Surrogate-model predictions for possibly hypothetical materials (not first-principles results)

Calculations on amorphous Ta55Ga30Sn15 oxide with ML-r2SCAN+rVV10 (remark: a learned potential made the glass) yield a density of 6.9 g/cm³.
With ML-r2SCAN+rVV10, we obtain for amorphous Sn–Sb–Te–S (16 at.% Sn, 7 at.% Sb, 54 at.% Te and 23 at.% S) (remark: a learned potential made the glass) a density of 5.3 g/cm³.
Calculations on amorphous silicon sodium oxide (Na/(Si+Na) = 0.22) with ML-r2SCAN+rVV10 (remark: a learned potential made the glass) yield a density of 2.3 g/cm³.
With ML-r2SCAN+rVV10, we obtain for amorphous Nb–Ge–Se (39 at.% Nb, 24 at.% Ge and 37 at.% Se) (remark: a learned potential made the glass) a density of 6.1 g/cm³.
With ML-r2SCAN+rVV10, we obtain for amorphous InZnSnGaOx (In:Zn:Sn:Ga = 75:13:6:6) (remark: a learned potential made the glass) a density of 6.7 g/cm³.
With ML-r2SCAN+rVV10, we obtain for amorphous SiGeNaOx (Si:Ge:Na = 68:21:11) (remark: a learned potential made the glass) a density of 2.6 g/cm³.
With ML-r2SCAN+rVV10, we obtain for amorphous Ga–K–Te (83 at.% Ga, 13 at.% K and 4 at.% Te) (remark: a learned potential made the glass) a density of 5.0 g/cm³.
Calculations on amorphous AlSiNbOx (Al:Si:Nb = 72:20:8) with ML-r2SCAN+rVV10 (remark: a learned potential made the glass) yield a density of 3.2 g/cm³.
With ML-r²SCAN, we obtain for amorphous Fe–W–B (87 at.% Fe, 6 at.% W and 7 at.% B) (remark: a learned potential made the glass) a density of 8.5 g/cm³.
Calculations on amorphous Si-B-Y-Ga-O-N (cation ratio Si:B:Y:Ga = 86:5:5:4, N/(N+O) = 0.77) with ML-r2SCAN+rVV10 (remark: a learned potential made the glass) yield a density of 3.1 g/cm³.
With ML-r2SCAN+rVV10, we obtain for amorphous Ge–Si–Te (75 at.% Ge, 6 at.% Si and 19 at.% Te) (remark: a learned potential made the glass) a density of 5.2 g/cm³.
Calculations on amorphous GaZnHfOx (Ga:Zn:Hf = 46:40:14) with ML-r2SCAN+rVV10 (remark: a learned potential made the glass) yield a density of 6.1 g/cm³.
With ML-r2SCAN+rVV10, we obtain for amorphous Al-Si-Hf-O-N (cation ratio Al:Si:Hf = 81:12:7, N/(N+O) = 0.5) (remark: a learned potential made the glass) a density of 3.7 g/cm³.
With ML-r2SCAN+rVV10, we obtain for amorphous TiYTaOx (Ti:Y:Ta = 47:27:26) (remark: a learned potential made the glass) a density of 5.6 g/cm³.
With ML-r2SCAN+rVV10, we obtain for amorphous Ga-Ba-O-N (cation ratio Ga:Ba = 72:28, N/(N+O) = 0.75) (remark: a learned potential made the glass) a density of 5.5 g/cm³.
With ML-r2SCAN+rVV10, we obtain for amorphous Si51Hf49 oxynitride with 41% N (remark: a learned potential made the glass) a density of 6.4 g/cm³.
With ML-r2SCAN+rVV10, we obtain for amorphous Si45Ca23Mg23B9 oxynitride with 28% N (remark: a learned potential made the glass) a density of 2.8 g/cm³.
Calculations on amorphous InHfOx (In:Hf = 69:31) with ML-r2SCAN+rVV10 (remark: a learned potential made the glass) yield a density of 7.7 g/cm³.
With ML-r2SCAN+rVV10, we obtain for amorphous Al-Ta-O-N (cation ratio Al:Ta = 67:33, N/(N+O) = 0.59) (remark: a learned potential made the glass) a density of 5.8 g/cm³.
With ML-r2SCAN+rVV10, we obtain for amorphous Hf-Nb-O-N (cation ratio Hf:Nb = 71:29, N/(N+O) = 0.28) (remark: a learned potential made the glass) a density of 8.5 g/cm³.
Calculations on amorphous hafnium germanium silicon oxide (Hf0.66Ge0.21Si0.13O2) with ML-r2SCAN+rVV10 (remark: a learned potential made the glass) yield a density of 7.3 g/cm³.
Calculations on amorphous As–Te–S (17 at.% As, 72 at.% Te and 11 at.% S) with ML-r2SCAN+rVV10 (remark: a learned potential made the glass) yield a density of 5.3 g/cm³.
Calculations on amorphous Zr-Hf-O-N (cation ratio Zr:Hf = 58:42, N/(N+O) = 0.19) with ML-r2SCAN+rVV10 (remark: a learned potential made the glass) yield a density of 7.3 g/cm³.
With ML-r2SCAN+rVV10, we obtain for amorphous Si-Ba-O-N (cation ratio Si:Ba = 65:35, N/(N+O) = 0.43) (remark: a learned potential made the glass) a density of 4.0 g/cm³.